Ba3La2(CO3)5Br2 (space group C2/m), at 300 kelvin by ML-r²SCAN → percentage share of four-phonon interactions in the scattering of heat-conducting phonons 20.3
SrLu3W3O15 (space group P-1), at 300 K by ML-r²SCAN → percentage share of four-phonon interactions in the scattering of heat-conducting phonons 6.7
CaCrP2O7 (space group P21/c), at 300 kelvin by ML-r2SCAN+U → percentage share of four-phonon interactions in the scattering of heat-conducting phonons 10.6
Sc2GeO5 (space group P21/c), at 300 kelvin by ML-r²SCAN → percentage share of four-phonon interactions in the scattering of heat-conducting phonons 5.34